Approximate values: calculated results with some random noise added.

This section concerns HfS3 on InSe, whose conduction band lineup (top layer measured from the bottom layer) in approximate r2SCAN+rVV10 with HSE06 band edges is -0.49 eV.
Within approximate r2SCAN+rVV10 with HSE06 band edges, the conduction band lineup (film measured from the substrate) for a Bi2Sn2O7(110) [Fd-3m]/ScPtSb(110) [F-43m] heterostructure comes to -0.8 eV.
The φBn for NbPt2 on Ge(111) (remark: this method failed its lab check), according to approximate r2SCAN with HSE06 band edges, is 0.65 eV.
For the ΔE_seg (bulk reference) for a-Pt0.50Si0.50/Si interface model 3 with P_Si in plane 4 (site 1, 4 Si in the first shell), the approximate r2SCAN (Ansatz, on VASP's structure, spin orbit: False) value is -0.56 eV.
The table lists the approximate r2SCAN with hybrid band edges conduction band lineup (insulator measured from the semiconductor) for a-Hf0.8Al0.2O1.9 in contact with GaN (remark: a learned potential made the glass; this method failed a lab check: barrier for electrons) as 2.6 eV.
In the case of beryllium occupying Ge or Si lattice sites at the interface of Si0.75Ge0.25 on (001)-oriented silicon (1.69×10¹⁴ atoms/cm²) (remark: the alloy is an ordered stand-in), the interface segregation energy E_seg with respect to bulk Si from approximate HSE is -0.3 eV.
The approximate r²SCAN data give the segregation energy E_seg from the Al0.25Ga0.75As interior for tellurium substituted for arsenic at the interface of Al0.25Ga0.75As grown on GaAs(001) (1.56×10¹⁴ atoms/cm²) as -0.01 eV.
For antimony occupying Ge or Si lattice sites at the interface of Si0.75Ge0.25 on (001)-oriented silicon (1.69×10¹⁴ atoms/cm²) (remark: the alloy is an ordered stand-in), approximate HSE gives the segregation energy E_seg from the Si0.75Ge0.25 interior as 0.04 eV.
Result for the (Si_{Sc} + N_{O}) complex in cubic scandia, approximate HSE level, binding energy for neutral defects (energy released on pairing): 3.56 eV.
